formula & method & remark & result \\
\hline
ScRh contact on 6H-SiC(0001) & ML-r2SCAN with HSE06 band edges & this method failed a lab check & E$_c$ − E$_F$ at the interface 1.16 eV \\
amorphous Cu$_{43}$Zn$_{27}$Mg$_{23}$Si$_7$ & ML-DFT-r2SCAN & a learned potential made the glass & density 5.94 g/cm^3 \\